Values estimated by a neural network.

Cr3In2Bi4S12 in R-3m, no. 166; ML-hybrid DFT (HSE06); predicted energy gap: 0.00 eV
Li3AgV2O7 in C2/m; ML-hybrid DFT (HSE06); predicted energy gap: 3.66 eV
TlHF2 in R-3m, no. 166; ML-GW (G0W0@HSE06); predicted energy gap: 6.31 eV
Ba3Pd2As4 in C2/m, no. 12; ML-hybrid DFT (HSE06); predicted energy gap: 0.00 eV